an ML model of the study of a defect (r²SCAN+rVV10, against HSE06's band edges) predicts that a Se interstitial defect in ordered GaSb0.75As0.25 (P-43m, #215) (remark: further charges may be stable) has a defect's formation energy in mid-gap, under the growth that favours it of 2.44 eV.

an ML model of the study of a defect (r²SCAN, against HSE06's band edges) gives Bi incorporated on the Ge sublattice in ordered Ge0.5Si0.5S2 (I-4, #82) (remark: further charges may be stable) a defect's formation energy in mid-gap, under the growth that favours it of 1.57 eV.

an ML model of the study of a defect (r²SCAN, against HSE06's band edges) predicts that Si incorporated on the vanadium sublattice in BaV8O21 (P-1, #2) (remark: further charges may be stable) has a defect's formation energy in mid-gap, under the growth that favours it of 2.03 eV.

ML-r²SCAN with HSE06 band edges gives a Ti vacancy defect in Ba4Zr3TiO12 (P-1, #2) (in the growth that favours it most) (remark: further charges may be stable) a formation energy with Fermi level in mid gap of 2.98 eV.